Machine-learning estimates, not calculations

Formula  Space group  Case  Theory  Result
zincblende SiGe  F-43m  nearest-neighbor B_Ge–Fe_Ge pair, ordered alloy phase  ML-predicted hybrid DFT (HSE06)  pairing energy for B_Ge^{-1} + Fe_Ge^{+1} ⇌ (B_Ge-Fe_Ge)^{0} (energy released on pairing) 0.28 eV
4H-SiC  P63mc  Al on Si's site next to interstitial Co  estimated hybrid DFT (HSE06)  pairing energy for neutral defects (energy released on pairing) 3.14 eV
romarchite (stannous oxide)  -  nearest-neighbor Y_Sn–Co_i pair  ML-estimated hybrid DFT (HSE06)  pairing energy for Y_Sn^{+1} + Co_i^{+1} ⇌ (Y_Sn-Co_i)^{+2} (energy released on pairing) -0.15 eV
wurtzite aluminum nitride  P63mc  nearest-neighbor Sn_Al–H_i pair  ML-hybrid DFT (HSE06)  pairing energy for Fermi energy at the conduction band edge (energy released on pairing) -0.09 eV